Estimates for ideal, clean interfaces

ScAl3(110) on top of Zr(0001) / ML-predicted r²SCAN+rVV10 / W_sep: 3.34 J m⁻²